Surrogate-model predictions

formula  theory  remark  work of separation per unit area [J/m²]
Fdd2 Y3Ge5(010) on P6/mmm LaGa2(0001)  ML-r²SCAN+rVV10  -  1.96
monoclinic Pt3Si(110) grown on orthorhombic BaBr2(001)  ML-r²SCAN+rVV10  this method failed a lab check: work of separation  0.71
cubic PbS(110) grown on orthorhombic Rh2S3(010)  ML-r²SCAN+rVV10  -  0.77
rhombohedral Pt2Te3(0001) grown on tetragonal SnF4(001)  ML-r²SCAN+rVV10  this method failed a lab check: work of separation  0.2